These calculated values have been blurred a little, so none is exact.

According to approximate dielectric-dependent hybrid+SOC, the VBM of BaTiO₃ relative to Ba₀.₅Ca₀.₅HfO₃ for the BaTiO₃/BaₓCa₁₋ₓHfO₃ (x = 0.5) interface on Ba₀.₅Ca₀.₅HfO₃(001) equals 0.9 eV.
The approximate dielectric-dependent hybrid+SOC VBM of β-Al₀.₇₅In₀.₅Ga₀.₇₅O₃ relative to β-In₀.₂₅Ga₁.₇₅O₃ for the β-Al₀.₇₅In₀.₅Ga₀.₇₅O₃/β-(InₓGa₁₋ₓ)₂O₃ (x = 0.125) interface on β-Ga₂O₃(2̄01) (remark: this method failed a lab check: barrier for holes) is about 0.1 eV.
In this work, the VBM of Ge relative to Si₀.₂₅Ge₀.₇₅ for the Ge/Si₁₋ₓGeₓ (x = 0.75) interface on Si₀.₁₂₅Ge₀.₈₇₅(001) at the approximate HSE06+SOC level is 0.2 eV.
If approximate HSE06+SOC is used for the GaAs/In₀.₃₇₅Al₀.₃₁₂₅Ga₀.₃₁₂₅P interface on GaAs(001), the resulting VBM of GaAs relative to In₀.₃₇₅Al₀.₃₁₂₅Ga₀.₃₁₂₅P is about 0.77 eV.
Estimated VBM of β-Ga₂O₃ relative to β-Al₁.₂₅In₀.₂₅Ga₀.₅O₃ for the β-Ga₂O₃/β-Al₁.₂₅In₀.₂₅Ga₀.₅O₃ interface on β-Ga₂O₃(2̄01) (remark: this method failed a lab check: barrier for holes) (approximate dielectric-dependent hybrid+SOC): about 0.27 eV.
The approximate HSE06+SOC data give the VBM of In₀.₂₅Al₀.₄₃₇₅Ga₀.₃₁₂₅N relative to In₀.₁₂₅Al₀.₃₁₂₅Ga₀.₅₆₂₅N for the In₀.₂₅Al₀.₄₃₇₅Ga₀.₃₁₂₅N/In₀.₁₂₅Al₀.₃₁₂₅Ga₀.₅₆₂₅N interface on GaN(101̄0) (remark: this method failed a lab check: barrier for holes) as 0.0 eV.
Within the approximate HSE06+SOC approximation, the VBM of In₀.₄₃₇₅Al₀.₂₅Ga₀.₃₁₂₅As₀.₆₂₅P₀.₃₇₅ relative to In₀.₃₁₂₅Al₀.₀₆₂₅Ga₀.₆₂₅As₀.₈₁₂₅P₀.₁₈₇₅ for the In₀.₄₃₇₅Al₀.₂₅Ga₀.₃₁₂₅As₀.₆₂₅P₀.₃₇₅/In₀.₃₁₂₅Al₀.₀₆₂₅Ga₀.₆₂₅As₀.₈₁₂₅P₀.₁₈₇₅ interface on InP(001) takes the value 0.00 eV.
If you need the VBM of Na₀.₅Ag₀.₅NbO₃ relative to YGa₀.₇₅Lu₀.₂₅O₃ for the NaₓAg₁₋ₓNbO₃ (x = 0.5)/YGaₓLu₁₋ₓO₃ (x = 0.75) interface on NdGaO₃(001), approximate dielectric-dependent hybrid+SOC gives about 0.65 eV.
According to approximate HSE06+SOC, the VBM of In₀.₅Ga₀.₅As₀.₅₆₂₅P₀.₄₃₇₅ relative to In₀.₃₁₂₅Al₀.₀₆₂₅Ga₀.₆₂₅As for the In₀.₅Ga₀.₅As₀.₅₆₂₅P₀.₄₃₇₅/In₀.₃₁₂₅Al₀.₀₆₂₅Ga₀.₆₂₅As interface on InP(001) equals about 0.00 eV.
The table lists the approximate HSE06+SOC VBM of In₀.₄₃₇₅Al₀.₅₆₂₅As₀.₇₅Sb₀.₂₅ relative to InP for the In₀.₄₃₇₅Al₀.₅₆₂₅As₀.₇₅Sb₀.₂₅/InP interface on InP(001) as 0.69 eV.
Method: approximate HSE06+SOC; property: VBM of Cd₀.₉₃₇₅Mg₀.₀₆₂₅Se₀.₄₃₇₅Te₀.₅₆₂₅ relative to Cd₀.₂₅Mg₀.₇₅S₀.₁₈₇₅Te₀.₈₁₂₅; structure: the Cd₀.₉₃₇₅Mg₀.₀₆₂₅Se₀.₄₃₇₅Te₀.₅₆₂₅/Cd₀.₂₅Mg₀.₇₅S₀.₁₈₇₅Te₀.₈₁₂₅ interface on Zn₀.₆₂₅Cd₀.₃₇₅Te(001); value: about 0.23 eV.
We consider the HgₓCd₁₋ₓSe (x = 0.25)/MgSe interface on ZnTe(001), for which the approximate HSE06+SOC VBM of Hg₀.₂₅Cd₀.₇₅Se relative to MgSe is about 0.9 eV.
Q: What is the approximate HSE06+SOC VBM of GaAs₀.₁₂₅Sb₀.₈₇₅ relative to Al₀.₆₂₅Ga₀.₃₇₅Sb for GaAs0.125Sb0.875/Al0.625Ga0.375Sb on GaSb(001)? A: about 0.06 eV.
Within approximate HSE06+SOC, the VBM of GaN relative to Al₀.₁₈₇₅Ga₀.₈₁₂₅N for the GaN/AlₓGa₁₋ₓN (x = 0.1875) interface on In₀.₀₆₂₅Al₀.₉₃₇₅N(0001) (remark: this method failed a lab check: barrier for holes) comes to 0.2 eV.
In this work, the VBM of InAs₀.₉₃₇₅Sb₀.₀₆₂₅ relative to Al₀.₂₅Ga₀.₇₅Sb for the InAs₁₋ₓSbₓ (x = 0.0625)/AlₓGa₁₋ₓSb (x = 0.25) interface on GaSb(001) at the approximate HSE06+SOC level is about -0.3 eV.
Q: What is the approximate HSE06+SOC VBM of InAs relative to AlAs₀.₃₁₂₅Sb₀.₆₈₇₅ for the InAs/AlAs₁₋ₓSbₓ (x = 0.6875) interface on InAs(001)? A: -0.1 eV.
In the approximate HSE06+SOC description of the InₓGa₁₋ₓP (x = 0.4375)/AlₓGa₁₋ₓAs (x = 0.375) interface on GaAs(001), the VBM of In₀.₄₃₇₅Ga₀.₅₆₂₅P relative to Al₀.₃₇₅Ga₀.₆₂₅As is about -0.12 eV.
According to approximate HSE06+SOC, the VBM of InP relative to In₀.₇₅Al₀.₂₅As₀.₆₈₇₅P₀.₃₁₂₅ for the InP/In₀.₇₅Al₀.₂₅As₀.₆₈₇₅P₀.₃₁₂₅ interface on InP(001) equals about -0.4 eV.
